# Surrogate-model predictions for real and hypothetical materials (not calculations)

| formula | functional | remark | work of separation [J/m²] |
|---|---|---|---|
| ruthenium aluminide (110)/BaO-terminated barium zirconate (001) | ML-r²SCAN+rVV10 | this method failed a lab check | 0.87 |